Machine-learning estimates, not calculations

Formula	Theory	Remark	Ideal work of separation [J m⁻²]
Pm-3m TbMg(100) on Ibam SiSe2(010)	ML-r²SCAN+rVV10	this method failed a lab check: work of separation	2.64
Pt3Si(11-1)/CrSb(0001)	ML-r²SCAN+rVV10	-	3.05
Al3Sc(111)/LiF(001) interface	ML-r²SCAN+rVV10	this method failed a lab check: a work of adhesion's change between two substrates	0.43
Nb2Se(001)/HgCdO2(11-1)	ML-r²SCAN+rVV10	this method failed a lab check: work of separation	1.19
YMg(110)/RuTe2(100)	ML-r²SCAN+rVV10	this method failed a lab check: work of separation	2.31
NdSe(100)/TmOI(001)	ML-r²SCAN+rVV10	this method failed a lab check: work of separation	0.55
Ga(010)/BeAl2O4(101) interface	ML-r²SCAN+rVV10	this method failed a lab check: a work of adhesion's change between two substrates	0.89
rhombohedral Al2O3(0001)/InGaAs2(100) [zincblende (110)]	ML-r²SCAN+rVV10	-	0.82
P4/nmm BiOI(001) on I-42m Cu2WS4(001)	ML-r²SCAN+rVV10	-	0.26
Ta(110)/Ru(10-10)	ML-r²SCAN+rVV10	-	6.25
Pm-3m PaIr3(100) on F-43m SiGe(110)	ML-r²SCAN+rVV10	this method failed a lab check: work of separation	4.85
P-3m1 Nd2O2S(0001) on Fm-3m Li2S(111)	ML-r²SCAN+rVV10	-	1.26
BaAl2O4(0001)/TaRuSb(110)	ML-r²SCAN+rVV10	-	1.56
ScAl3(110)/Li3Sb(110)	ML-r²SCAN+rVV10	this method failed a lab check: work of separation	1.22
LaCd(110)/AlB2-type YSi2(11-20)	ML-r²SCAN+rVV10	-	1.84
Cu(001)/YF3(010) interface	ML-r²SCAN+rVV10	this method failed a lab check: a work of adhesion's change between two substrates	0.43
InTe(100)/CuAl(001)	ML-r²SCAN+rVV10	-	1.31
Fd-3m TiW(110) [bcc (110)] on Pnma TiB(001)	ML-r²SCAN+rVV10	-	4.83
HfB2(10-11)/ErMg(110)	ML-r²SCAN+rVV10	-	2.89
TaSi2(0001)/Ta2O5(100)	ML-r²SCAN+rVV10	this method failed a lab check: work of separation	1.66
NbSe2(0001)/TiB(001)	ML-r²SCAN+rVV10	-	2.27
cubic ZnS(110)/Y2MoO6(010)	ML-r²SCAN+rVV10	-	0.96
NbAu2(10-10)/Sc5Ge3(0001)	ML-r²SCAN+rVV10	-	3.52
Pm-3m ScPt(110) on I-43m Pd16S7(110)	ML-r²SCAN+rVV10	-	3.16
Zr3O(11-23)/SnSe(100) [Pnma]	ML-r²SCAN+rVV10	this method failed a lab check: work of separation	2.24
RuO2(100)/Hf(0001)	ML-r²SCAN+rVV10	-	6.52
BaAg5(11-21)/Cr2AlC(0001)	ML-r²SCAN+rVV10	-	2.58
P63/mmc Zn(10-10) on P63mc BeO(10-10)	ML-r²SCAN+rVV10	this method failed a lab check: work of separation	0.57
Ca(111)/zinc blende-structured SiC(110) interface	ML-r²SCAN+rVV10	this method failed its lab check	2.35
PtSn(10-11)/TaNi2(112)	ML-r²SCAN+rVV10	-	3.79
Au(111)/WN(10-10)	ML-r²SCAN+rVV10	-	0.99
Ba(110) on SnO(001) (litharge structure)	ML-r²SCAN+rVV10	this method failed a lab check: a work of adhesion's change between two substrates	0.53